{"formula": "HfRu4Pd3", "sg": "Pmmm", "xc": "ML-r2SCAN", "imaginary part of the dielectric function at 633 nm": 32.5}
{"formula": "Sc2B4Te3O6", "sg": "C2", "case": "at 300 K", "xc": "ML-r2SCAN", "lattice contribution to the thermal conductivity with 100 nm grains [W/(m·K)]": 3.15}
{"formula": "LaYTeO6", "sg": "P-31c", "xc": "ML-r2SCAN shifted to the HSE06 gap", "ordinary refractive index at 589 nm": 1.90}
{"formula": "GeSiAs2", "sg": "Pnma, no. 62", "xc": "ML-r2SCAN+rVV10 and r2SCAN", "electron polaron coupling constant α": 0.068}